Surrogate-model predictions

Compound	Theory	Remark	Work of separation [J/m²]
PtSi (011)/Cs2P3 (111) junction	ML-predicted r2SCAN+rVV10	this method failed a lab check: work of separation	0.8
Cu (111)/Sn-terminated 211 MAX-structured Zr2SnC (0001) interface	ML-predicted r2SCAN+rVV10	this method has passed no lab check, and failed one on pairs that react	2.7
La (111)/rutile-structured MgF2 (101) interface	ML-predicted r2SCAN+rVV10	this method failed a lab check: a work of adhesion's change between two substrates	0.7
W(110) on NaTaO3(010) (orthorhombic perovskite structure)	ML-predicted r2SCAN+rVV10	this method failed a lab check: a work of adhesion's change between two substrates	0.9